Surrogate-model predictions

When Li on Al's site next to Y on Al's site in α-Al2O3 (R-3c) is calculated with ML-predicted HSE06, the binding energy Eb for Li_Al′′ + Y_Al^× ⇌ (Li_Al-Y_Al)′′ (energy released on pairing) is 0.24 eV.